Estimates for ideal, clean interfaces

{"compound": "P63/mmc V2GaC(0001) on P-3m1 BaMg2As2(0001)", "method": "ML-r2SCAN+rVV10", "remark": "this method failed a lab check: work of separation", "work per unit area to separate the interface into two free surfaces [J m⁻²]": 2.16}
{"compound": "TbZn(100)/TmAu(110) stack", "method": "ML-r2SCAN+rVV10", "work per unit area to separate the interface into two free surfaces [J m⁻²]": 2.4}
{"compound": "FePt(001)/Zr2Si(101) stack", "method": "ML-r2SCAN+rVV10", "work per unit area to separate the interface into two free surfaces [J m⁻²]": 4.27}
{"compound": "Er(10-10)/TiO2(101) (P42/mnm) stack", "method": "ML-r2SCAN+rVV10", "remark": "this method failed a lab check: work of separation", "work per unit area to separate the interface into two free surfaces [J m⁻²]": 3.4}
{"compound": "P63/mcm Hf5Si3(0001) on P-6m2 WC(10-10)", "method": "ML-r2SCAN+rVV10", "work per unit area to separate the interface into two free surfaces [J m⁻²]": 3.84}
{"compound": "Fm-3m Au(110) on P213 CoSi(100)", "method": "ML-r2SCAN+rVV10", "work per unit area to separate the interface into two free surfaces [J m⁻²]": 2.42}
{"compound": "Pt2Ge3(001)/SrF2(111) stack", "method": "ML-r2SCAN+rVV10", "remark": "this method failed a lab check: work of separation", "work per unit area to separate the interface into two free surfaces [J m⁻²]": 0.43}
{"compound": "Ti2N(111)/FeSn(10-10) stack", "method": "ML-r2SCAN+rVV10", "work per unit area to separate the interface into two free surfaces [J m⁻²]": 2.67}
{"compound": "V3Si(110)/IrO2(110) stack", "method": "ML-r2SCAN+rVV10", "work per unit area to separate the interface into two free surfaces [J m⁻²]": 5.32}
{"compound": "P42/mnm Ti2N(111) on Fm-3m Pd(111)", "method": "ML-r2SCAN+rVV10", "work per unit area to separate the interface into two free surfaces [J m⁻²]": 4.83}
{"compound": "SnO2(100)/LaCuOS(101) stack", "method": "ML-r2SCAN+rVV10", "work per unit area to separate the interface into two free surfaces [J m⁻²]": 1.33}
{"compound": "Rh(110)/PdCu3(110) stack", "method": "ML-r2SCAN+rVV10", "work per unit area to separate the interface into two free surfaces [J m⁻²]": 5.01}